Q: What does ML-r²SCAN give for an isolated Sn solute atom in Pd?
A: The solution energy relative to the elemental solute is -2.04 eV.

Task: estimate the ML-r²SCAN result for an isolated Y solute atom in W.
Answer: solution energy relative to the elemental solute 2.49 eV

Q: What does ML-r²SCAN give for an isolated In solute atom in Hf in P63/mmc?
A: The solution energy relative to the elemental solute is -0.57 eV.

Q: What does ML-r2SCAN+rVV10 give for an isolated S solute atom in P in Cmce?
A: The solution energy relative to the elemental solute is 0.26 eV.